Q: What does ML-DFT (r2SCAN) give for a neutral vacant gold site in Ag$_{2}$AuY$_{3}$ [P-3m1, trigonal] (Au-rich growth conditions)?
A: The E$_{f}$ is 2.43 eV.